Estimates for ideal, clean interfaces

estimated r2SCAN+rVV10 run on ScTe(10-10)/Sr(10-10) junction finished: ideal work of separation (W_sep) = 0.83 J/m^2
estimated r2SCAN+rVV10 run on Cu3Al(100)/ZnF2(100) junction (remark: this method failed a lab check: work of separation) finished: ideal work of separation (W_sep) = 1.1 J/m^2
estimated r2SCAN+rVV10 run on Fm-3m Ni(111) on C2/c SnNb2O6(100) (remark: this method failed a lab check: work of separation) finished: ideal work of separation (W_sep) = 1.11 J/m^2
estimated r2SCAN+rVV10 run on Fd-3m LaNi2(111) on Pm-3m LaPd3(111) finished: ideal work of separation (W_sep) = 2.27 J/m^2
estimated r2SCAN+rVV10 run on Fm-3m YB12(110) on P63mc CdS(11-20) (remark: this method failed a lab check: work of separation) finished: ideal work of separation (W_sep) = 1.33 J/m^2
estimated r2SCAN+rVV10 run on TiAlN2(001) [rock salt (100)]/AlN(10-10) junction (remark: this method failed a lab check: work of separation) finished: ideal work of separation (W_sep) = 2.77 J/m^2
estimated r2SCAN+rVV10 run on Hf(0001)/YRh2(111) junction finished: ideal work of separation (W_sep) = 3.71 J/m^2
estimated r2SCAN+rVV10 run on LaMg(100)/LaMg3(100) junction finished: ideal work of separation (W_sep) = 1.54 J/m^2
estimated r2SCAN+rVV10 run on Ru5Si3(010)/Ti3AlN(100) junction finished: ideal work of separation (W_sep) = 3.83 J/m^2
estimated r2SCAN+rVV10 run on YGa2(11-20)/ScTaO4(010) junction (remark: this method failed a lab check: work of separation) finished: ideal work of separation (W_sep) = 0.95 J/m^2
estimated r2SCAN+rVV10 run on Sn(110)/Zr5Te4(110) junction finished: ideal work of separation (W_sep) = 0.97 J/m^2
estimated r2SCAN+rVV10 run on KErS2(0001)/tetragonal BaTiO3(100) junction finished: ideal work of separation (W_sep) = 0.59 J/m^2
estimated r2SCAN+rVV10 run on P42/mnm MoO2(100) on Fm-3m Ni(111) finished: ideal work of separation (W_sep) = 1.69 J/m^2
estimated r2SCAN+rVV10 run on F-43m GaAs(100) on Fd-3m MgAl2O4(100) finished: ideal work of separation (W_sep) = 2.21 J/m^2
estimated r2SCAN+rVV10 run on TaIr3(111)/TaTe2(20-1) junction finished: ideal work of separation (W_sep) = 1.65 J/m^2
estimated r2SCAN+rVV10 run on Ru(10-11)/Th(110) junction finished: ideal work of separation (W_sep) = 3.97 J/m^2